Estimates, from a fitted model

Columns: ML-estimated electron work function [eV]; ML-estimated Debye temperature [K]; ML-estimated thermal conductivity [W/(cm K)]
ZnHg<sub>2</sub>As<sub>2</sub> = 4.70, 158, 0.0124
ScTeBr = 4.87, 195, 0.0266
Mo2V2O11 = 6.27, 395, 0.0401
InSeBr = 5.12, 147, 0.0158
Ba0.95Sr0.05MgSeF = 3.26, 269, 0.0306
Ru0.2Rh0.8S1.9 (Pa-3) = 5.16, 333, 0.0459
Ga<sub>2</sub>Nb = 4.42, 390, 0.157
Rh<sub>6</sub>Nb<sub>2</sub>Li = 4.53, 380, 0.342
InAsSe<sub>4</sub> = 5.26, 163, 0.0122
Rb<sub>6</sub>Nd<sub>3</sub>SiAgSe<sub>10</sub> = 3.81, 173, 0.0050
CH6NTiCl3 (Pc) = 5.01, 250, 0.0148
SnH<sub>12</sub>Zr<sub>2</sub>I<sub>4</sub>N<sub>6</sub> = 4.82, 207, 0.0125
Hf<sub>3</sub>CdCsSe<sub>3</sub>N<sub>3</sub> = 3.85, 211, 0.0208
Bi<sub>0.02</sub>As<sub>0.98</sub> = 4.71, 267, 0.066
K5InO4 = 2.97, 279, 0.0208
La<sub>2.45</sub>Sr<sub>0.55</sub>Mn<sub>2</sub>O<sub>7</sub> = 3.83, 429, 0.0273